Estimates, from a fitted model

For each compound: ML-estimated volume per atom [Å³]; ML-estimated formation enthalpy [eV/atom]
Sn2Ho3Ba2SbO13: 13.96, -3.0